Estimated by a model fitted to DFT

{"compound": "HZO", "space_group": "Pc", "system": "germanium-fluorine pair (Ge_Zr–F_i), long-range-ordered alloy", "method": "estimated hybrid DFT (HSE06)", "remark": "shallow levels aren't counted", "(3-/-) charge transition level below the CBM [eV]": 1.33}
{"compound": "m-hafnium oxide", "system": "carbon-iron pair (C_O–Fe_Hf)", "method": "ML-estimated hybrid DFT (HSE06)", "remark": "shallow levels aren't counted", "(4+/5+) charge transition level below the CBM [eV]": 4.04}
{"compound": "wurtzite GaN", "space_group": "P63mc", "system": "Ca on Ga's site next to interstitial Cr", "method": "ML-estimated hybrid DFT (HSE06)", "remark": "shallow levels aren't counted", "(+/2+) charge transition level below the CBM [eV]": 2.03}
{"compound": "tetragonal strontium titanate", "system": "scandium-chlorine pair (Sc_Ti–Cl_i)", "method": "ML-hybrid DFT (HSE06)", "remark": "shallow levels aren't counted", "(0/+) charge transition level below the CBM [eV]": 2.89}
{"compound": "zinc telluride", "system": "tin-nickel pair (Sn_Zn–Ni_i)", "method": "ML-estimated hybrid DFT (HSE06)", "remark": "shallow levels aren't counted", "(0/2+) charge transition level below the CBM [eV]": 1.35}
{"compound": "monoclinic ZrO2", "space_group": "P21/c", "system": "Ni on Zr's site next to Si on O's site", "method": "ML-predicted hybrid DFT (HSE06)", "remark": "shallow levels aren't counted", "(2-/0) charge transition level below the CBM [eV]": 1.62}
{"compound": "bixbyite indium oxide", "system": "germanium-manganese pair (Ge_In–Mn_i)", "method": "ML-estimated hybrid DFT (HSE06)", "remark": "shallow levels aren't counted", "(2+/3+) charge transition level below the CBM [eV]": 0.98}
{"compound": "4H-silicon carbide", "system": "bromine-hydrogen pair (Br_C–H_i)", "method": "ML-predicted hybrid DFT (HSE06)", "remark": "shallow levels aren't counted", "(+/2+) charge transition level below the CBM [eV]": 0.82}
{"compound": "zinc-blende AlAs", "space_group": "F-43m", "system": "Sn on Al's site next to Zr on Al's site", "method": "ML-estimated hybrid DFT (HSE06)", "remark": "shallow levels aren't counted", "(+/2+) charge transition level below the CBM [eV]": 0.64}
{"compound": "sinoite (disilicon dinitride oxide)", "system": "arsenic-phosphorus pair (As_O–P_Si)", "method": "ML-predicted hybrid DFT (HSE06)", "remark": "shallow levels aren't counted", "(2-/0) charge transition level below the CBM [eV]": 1.35}
{"compound": "MgO", "space_group": "Fm-3m", "system": "interstitial H next to interstitial vanadium (V, which isn't a vacancy)", "method": "ML-predicted hybrid DFT (HSE06)", "remark": "shallow levels aren't counted", "(+/2+) charge transition level below the CBM [eV]": 2.47}
{"compound": "fluorite calcium fluoride", "system": "tungsten-hydrogen pair (W_Ca–H_i)", "method": "ML-hybrid DFT (HSE06)", "remark": "shallow levels aren't counted", "(3-/2-) charge transition level below the CBM [eV]": 0.07}
{"compound": "rutile germanium dioxide", "system": "tin-zinc pair (Sn_Ge–Zn_Ge)", "method": "ML-predicted hybrid DFT (HSE06)", "remark": "shallow levels aren't counted", "(-/0) charge transition level below the CBM [eV]": 2.88}
{"compound": "α-quartz silica", "system": "cadmium-sulfur pair (Cd_Si–S_O)", "method": "estimated hybrid DFT (HSE06)", "remark": "shallow levels aren't counted", "(0/+) charge transition level below the CBM [eV]": 5.4}
{"compound": "cubic scandium oxide", "system": "rhenium-lithium pair (Re_Sc–Li_i)", "method": "estimated hybrid DFT (HSE06)", "remark": "shallow levels aren't counted", "(2-/-) charge transition level below the CBM [eV]": 0.28}
{"compound": "beta-gallium oxide", "space_group": "C2/m", "system": "molybdenum-tin pair (Mo_Ga–Sn_Ga)", "method": "estimated hybrid DFT (HSE06)", "remark": "shallow levels aren't counted", "(3+/4+) charge transition level below the CBM [eV]": 3.17}
{"compound": "silicon", "system": "silicon-silicon pair (Si_i–Si_i)", "method": "ML-estimated hybrid DFT (HSE06)", "remark": "shallow levels aren't counted", "(0/+) charge transition level below the CBM [eV]": 0.77}
{"compound": "rhombohedral lanthanum aluminate", "space_group": "R-3c", "system": "silver-sulfur pair (Ag_La–S_O)", "method": "surrogate hybrid DFT (HSE06)", "remark": "shallow levels aren't counted", "(4+/6+) charge transition level below the CBM [eV]": 5.16}
{"compound": "aluminum nitride", "system": "complex formed by an interstitial nickel atom and an interstitial vanadium atom", "method": "surrogate hybrid DFT (HSE06)", "remark": "shallow levels aren't counted", "(4+/5+) charge transition level below the CBM [eV]": 5.31}
{"compound": "InGaZnO4", "space_group": "P2/m", "system": "Sn on Zn's site next to Ti on In's site, an ordered alloy", "method": "ML-estimated hybrid DFT (HSE06)", "remark": "shallow levels aren't counted", "(2+/3+) charge transition level below the CBM [eV]": 0.21}
{"compound": "sapphire (alumina)", "system": "iron-silicon pair (Fe_Al–Si_Al)", "method": "ML-estimated hybrid DFT (HSE06)", "remark": "shallow levels aren't counted", "(+/2+) charge transition level below the CBM [eV]": 7.42}
{"compound": "cubic yttrium oxide", "space_group": "Ia-3", "system": "chlorine-nitrogen pair (Cl_O–N_O)", "method": "ML-predicted hybrid DFT (HSE06)", "remark": "shallow levels aren't counted", "(3+/4+) charge transition level below the CBM [eV]": 4.6}
{"compound": "hexagonal lanthanum oxide", "system": "tungsten-oxygen pair (W_La–O_i)", "method": "surrogate hybrid DFT (HSE06)", "remark": "shallow levels aren't counted", "(5-/4-) charge transition level below the CBM [eV]": 0.19}
{"compound": "gallium arsenide", "system": "silver-chromium pair (Ag_Ga–Cr_i)", "method": "ML-hybrid DFT (HSE06)", "remark": "shallow levels aren't counted", "(0/+) charge transition level below the CBM [eV]": 1.33}